Machine-learning estimates, not calculations

{"formula": "SiC", "sg": "P63mc", "case": "vacancy-mediated N diffusion, 4H, on Si's site, paired with a vacancy of Si, charge -3", "xc": "ML-predicted r2SCAN", "migration barrier [eV]": 5.43}